Values estimated by a neural network for real and hypothetical materials (not first-principles results)

Er₁₀Ni₂AgPd₂Au in P-3m1, trigonal by ML-r2SCAN → E_coh 4.63 eV/atom
PtSc₆Se₃S₂ in C2/m, monoclinic by ML-r2SCAN → crystallographic density Dx 5.40 g/cm³
RuNb in Pmmn, orthorhombic by ML-r2SCAN → imaginary dielectric function ε2 (interband only) at 0.5 eV 68
MgAuZn₄ in Cmcm, orthorhombic by ML-r2SCAN → dip reflectance 73.0 %
BaMgNi₄ in F-43m, cubic by ML-r2SCAN → elastic modulus c44 41.1 GPa
CePuI₆ in R3c, rhombohedral by ML-r2SCAN → minimum lattice thermal conductivity κ_min 0.200 W m-1 K-1
Nd₃MnAlS₇ in P6₃, hexagonal by ML-r2SCAN+rVV10 → Debye temp. 315 K
CsLi₂LaCl₆ in R3m, rhombohedral by ML-r2SCAN+rVV10 shifted to the HSE06 gap → linear absorption coefficient (direct transitions, 589 nm) 0.0 per μm